# Properties predicted by machine learning for possibly hypothetical materials (not calculations)

ML-r2SCAN with hybrid band edges gives the a-Ca0.7Ge0.3O1.3/gallium nitride interface (remark: a learned potential made the glass; this method failed a lab check) a ΔEc (Ca0.7Ge0.3O1.3 relative to GaN) of 1.28 eV. ML-r2SCAN with HSE06 band edges predicts that a tantalum-on-yttrium antisite defect in TaYBa2O6 (No. 14) (in the growth that favours it most) (remark: further charges may be stable) has a defect formation energy E^f for a mid-gap Fermi level of -2.54 eV.